Machine-learning estimates, not calculations

formula  method  work of separation [J/m2]
Im-3m Mo(100) on Cmcm ZrSi(010)  ML-r2SCAN+rVV10  4.2
P6222 NbSi2(0001) on Fddd TiSi2(001)  ML-r2SCAN+rVV10  4.7
P42/mnm TaO2(100) on Pnnm Zr2Se(010)  ML-r2SCAN+rVV10  2
cubic LaMg$_{2}$(111)/hexagonal Ti$_{2}$GaC(0001) interface  ML-r2SCAN+rVV10  2.9